Cs2HgS2 (Pbam), S antisite on the Hg site by ML-r²SCAN+rVV10 with HSE06 band edges (remark: further charges may be stable) => trap level Et − Ev (0/1-) 2.1 eV